Approximate values: calculated results with some random noise added.

With the approximate DFT-r2SCAN functional, the segregation energy (from the interior of Si) for the Si0.75Ge0.25/Si(110) heterojunction with In on an interfacial Ge or Si site (1.19×10¹⁴ cm⁻²) (remark: the alloy is an ordered stand-in) works out to about -0.2 eV.
For the Si0.5Ge0.5/Si(001) heterojunction with Zn on an interfacial Ge or Si site (1.69×10¹⁴ cm⁻²) (remark: the alloy is an ordered stand-in), approximate DFT-r2SCAN gives the segregation energy (from the interior of Si0.5Ge0.5) as about 0.13 eV.
For Al0.5Ga0.5As on (001) GaAs with Sb substitution for As at the interface (0.78×10¹⁴ cm⁻²), the segregation energy (from the interior of Al0.5Ga0.5As) at the approximate DFT-r2SCAN level of theory is about -0.12 eV.
Next is substitutional Sc on the Al or Ga site at the Al0.25Ga0.75As/GaAs(001) heterointerface (1.56×10¹⁴ cm⁻²), where approximate DFT-HSE06 puts the segregation energy (from the interior of Al0.25Ga0.75As) at about 0.01 eV.
Our approximate DFT-r2SCAN estimate of the segregation energy (from the interior of Si0.5Ge0.5) for S_Ge or S_Si at the Si0.5Ge0.5/Ge(001) heterointerface (1.55×10¹⁴ cm⁻²) (remark: the alloy is an ordered stand-in) is about 0.11 eV.
Q: What is the approximate DFT-r2SCAN segregation energy (from the interior of In0.25Ga0.75As) for S in place of As at the interface of In0.25Ga0.75As on GaAs(001) (0.78×10¹⁴ per cm²)? A: about 0.04 eV.
The approximate DFT-r2SCAN data give the segregation energy (from the interior of Si0.5Ge0.5) for the Si0.5Ge0.5/Si(110) heterojunction with S on an interfacial Ge or Si site (1.19×10¹⁴ cm⁻²) (remark: the alloy is an ordered stand-in) as about 0.03 eV.
What does approximate DFT-r2SCAN give for the segregation energy (from the interior of Si0.5Ge0.5) of F in an interfacial interstitial site of the Si0.5Ge0.5/Si(111) heterostructure (0.65×10¹⁴ cm⁻²) (remark: the alloy is an ordered stand-in)? about 0.1 eV.
The short answer is that the approximate DFT-r2SCAN segregation energy (from the interior of Ge) for interstitial Li at the Ge/Si(110) interface (0.8×10¹⁴ cm⁻²) is -0.10 eV.
Our approximate DFT-HSE06 estimate of the segregation energy (from the interior of Si) for Se in place of Ge or Si at the interface of Si0.5Ge0.5 on Si(001) (1.69×10¹⁴ per cm²) (remark: the alloy is an ordered stand-in) is -0.07 eV.
The approximate DFT-r2SCAN data give the segregation energy (from the interior of Al0.25Ga0.75As) for Al0.25Ga0.75As on GaAs(001) with F incorporated interstitially at the interface (0.78×10¹⁴ cm⁻²) as about -0.03 eV.
When GaAs on Ge(110) with Pb incorporated on Ge sites at the interface (1.46×10¹⁴ cm⁻²) is treated with approximate DFT-r2SCAN, the segregation energy (from the interior of Ge) is -0.14 eV.
The segregation energy (from the interior of AlAs) obtained with approximate DFT-r2SCAN for Ge in place of Al or Ga at the interface of AlAs on GaAs(001) (0.78×10¹⁴ per cm²) is about 0.0 eV.
[approximate DFT-r2SCAN] The segregation energy (from the interior of Si0.5Ge0.5) for F in an interfacial interstitial site of the Si0.5Ge0.5/Ge(001) heterostructure (1.55×10¹⁴ cm⁻²) (remark: the alloy is an ordered stand-in) is about -0.10 eV.
